1. amorphous Si0.54Mg0.46O0.92N0.413: ML-r2SCAN (remark: a learned potential made the glass) predicted gap with tail states 3.29 eV
2. amorphous Ge17S66Te17: ML-r²SCAN+D3 (remark: a learned potential made the glass) predicted gap without tail states 1.75 eV
3. amorphous Si-La-Al-O-N (cation ratio Si:La:Al = 45:43:12, N/(N+O) = 0.05): ML-r2SCAN (remark: a learned potential made the glass) predicted gap with tail states 4.02 eV
4. amorphous 37.4Al2O3-47.3SiO2-15.3La2O3 (mol%): ML-r2SCAN (remark: a learned potential made the glass) predicted gap with tail states 4.30 eV
5. amorphous 47.7Al2O3-23.4Sc2O3-19.8SiO2-9La2O3 (mol%): ML-r2SCAN (remark: a learned potential made the glass) predicted gap with tail states 4.22 eV
6. amorphous La52Si30Mg18 oxide: ML-HSE06 (remark: a learned potential made the glass) predicted gap with tail states 5.40 eV
7. amorphous Si45Mg33Pa22 oxynitride with 27% N: ML-HSE06 (remark: a learned potential made the glass) predicted gap with tail states 3.68 eV
8. amorphous As23Si17Te60: ML-r²SCAN+D3 (remark: a learned potential made the glass) predicted gap without tail states 1.16 eV
9. amorphous Si74Al18Ti8 oxide: ML-r2SCAN (remark: a learned potential made the glass) predicted gap with tail states 3.38 eV
10. amorphous 46.5SiO2-45.4TiO2-8.1Y2O3 (mol%): ML-r2SCAN (remark: a learned potential made the glass) predicted gap with tail states 3.18 eV
11. amorphous As26Ge22Se30Te22: ML-r²SCAN+D3 (remark: a learned potential made the glass) predicted gap without tail states 1.26 eV
12. amorphous Hf43Al35La22 oxide: ML-r2SCAN (remark: a learned potential made the glass) predicted gap with tail states 4.19 eV
13. amorphous Si52Ti26Mg14La8 oxide: ML-r2SCAN (remark: a learned potential made the glass) predicted gap with tail states 3.20 eV
14. amorphous Te12Se88: ML-HSE06 (remark: a learned potential made the glass) predicted gap without tail states 1.93 eV
15. amorphous As26Sb15Si7S41Se11: ML-r²SCAN+D3 (remark: a learned potential made the glass) predicted gap without tail states 1.88 eV
16. amorphous As26Te10Ga14S50: ML-HSE06 (remark: a learned potential made the glass) predicted gap without tail states 2.02 eV